Predictions of a model fitted to DFT for known or invented materials

Calculations on the (010) surface of Na5AsSe4F2 (space group Amm2) (from the bulk band edges) with ML-HSE06 hybrid DFT yield a valence band maximum below the vacuum level of 5.01 eV. Calculations on a (20-1)-oriented Sb7O5F11 surface (space group C2) (from the bulk band edges) with ML-r2SCAN meta-GGA yield a valence band maximum below the vacuum level of 7.01 eV.